formula	space group	theory	ΔE_f [eV/atom]
Ti2NbO6	C2/m	ML-r²SCAN+U	-3.16
TlPt2Se3	P-3m1	ML-r2SCAN	-0.50